Machine-learning estimates, not calculations

Compound, Functional, Remark, W_sep [J m⁻²]
Pm-3m YAg(111) on F-43m YNiBi(110), ML-r2SCAN+rVV10, this method failed a lab check: work of separation, 1.98
Pna21 ZnSiN2(100) on Pnnm RuSb2(010), ML-r2SCAN+rVV10, -, 1.46
cubic PbTiO3(100)/Sm2O2Te(102) interface, ML-r2SCAN+rVV10, -, 1.76
bcc W(100)/NaErS2(10-14) interface, ML-r2SCAN+rVV10, this method failed a lab check: work of separation, 1.66